Estimated by a model fitted to DFT

ML-HSE06 run on monoclinic zirconia [P2_1/c], (Sc_{Zr}–S_{O}) defect complex (remark: shallow levels aren't counted) finished: transition level above valence band (+3/+1) = 1.69 eV
ML-predicted HSE06 run on alpha-quartz GeO2 [P3121], Ga on O's site next to interstitial H finished: binding energy (positive if they attract) (Ga_O(-1) + H_i(+1) → Ga_O–H_i(0)) = 2.04 eV
ML-estimated HSE06 run on aluminum nitride (AlN), (C_{i}–Si_{Al}) defect complex (remark: shallow levels aren't counted) finished: transition level above valence band (+2/+1) = 1.6 eV
ML-estimated r2SCAN run on monoclinic ordered Hf0.5Zr0.5O2 [Pc], B hopping between interstitial positions, ordered ferroelectric, q = +1 finished: migration barrier = 1.25 eV
ML-predicted HSE06 run on zinc-blende silicon carbide, (Vac_{C}–Ge_{C}) defect complex finished: binding energy (positive if they attract) (Ge_C(0) + v_C(0) → Ge_C–v_C(0)) = 1.23 eV
estimated HSE06 run on orthorhombic hafnium oxide (HfO2) [Pca2_1], (H_{i}–Ba_{Hf}) defect complex finished: binding energy (positive if they attract) (Ba_Hf(0) + H_i(+1) → Ba_Hf–H_i(+1)) = 0.39 eV
surrogate HSE06 run on beta-gallium oxide [C2/m], (K_{Ga}–Be_{Ga}) defect complex finished: binding energy (positive if they attract) (Be_Ga(-1) + K_Ga(-1) → Be_Ga–K_Ga(-2)) = 0.68 eV
ML-estimated HSE06 run on rutile SnO2 [P42/mnm], Mn on Sn's site next to interstitial Ni finished: binding energy (positive if they attract) (Mn_Sn(-1) + Ni_i(+1) → Mn_Sn–Ni_i(0)) = 1.22 eV